orthorhombic Mg2Ta2Si2Ni10Au in Cmmm, no. 65
functional: ML-r2SCAN
plasma energy: 2.86 eV

monoclinic Sc4GeSbS2 in P2/m, no. 10
functional: ML-r2SCAN
plasma energy: 3.57 eV

tetragonal AgZn4 in I4/m, no. 87
functional: ML-r2SCAN
plasma energy: 9.20 eV

monoclinic Sr2In6Fe26Pt5 in P2/c, no. 13
functional: ML-r2SCAN
plasma energy: 3.10 eV

monoclinic La4Rh2In5 in P2/m, no. 10
functional: ML-r2SCAN
plasma energy: 3.38 eV

Cd4In3Ag12Ru in F-43m
functional: ML-r2SCAN
plasma energy: 4.60 eV

InZr3Pt in Pmmn
functional: ML-r2SCAN
plasma energy: 3.06 eV

tetragonal La7Y5Al2N8 in P4/nmm, no. 129
functional: ML-r2SCAN
plasma energy: 2.77 eV

monoclinic Ba2HfTi4PdAu17 in C2/m, no. 12
functional: ML-r2SCAN
plasma energy: 2.48 eV

rhombohedral Ti2Al2Fe3Si2 in R-3m, no. 166
functional: ML-r2SCAN
plasma energy: 1.81 eV

trigonal Ra5Hg4Sb2 in P-3m1, no. 164
functional: ML-r2SCAN
plasma energy: 1.71 eV

monoclinic Ca2Mg3In2 in C2/m, no. 12
functional: ML-r2SCAN
plasma energy: 4.41 eV

tetragonal Ti2Pt9Sb in P4/mmm, no. 123
functional: ML-r2SCAN
plasma energy: 2.28 eV

orthorhombic KRhCd3 in Cmmm, no. 65
functional: ML-r2SCAN
plasma energy: 3.40 eV

La6GeSe5 in C2/m
functional: ML-r2SCAN+rVV10
plasma energy: 4.02 eV

monoclinic Sr2CaSn2 in C2/m, no. 12
functional: ML-r2SCAN
plasma energy: 0.71 eV

orthorhombic HfTiV6 in Cmmm, no. 65
functional: ML-r2SCAN
plasma energy: 2.89 eV

Ca3Pt2In7 in R-3m
functional: ML-r2SCAN
plasma energy: 4.66 eV

triclinic CoCu7Sc8 in P-1, no. 2
functional: ML-r2SCAN
plasma energy: 2.99 eV

trigonal Pd3CoTe6 in P3_221, no. 154
functional: ML-r2SCAN
plasma energy: 2.98 eV

orthorhombic K6AlAs2 in Ibam, no. 72
functional: ML-r2SCAN
plasma energy: 1.93 eV

tetragonal Sc8ZnCuNi2Pd4 in P-42m, no. 111
functional: ML-r2SCAN
plasma energy: 5.25 eV

orthorhombic CrFeP2 in Pmc2_1, no. 26
functional: ML-r2SCAN
plasma energy: 1.80 eV

orthorhombic Sc3GeSe2 in Immm, no. 71
functional: ML-r2SCAN
plasma energy: 3.94 eV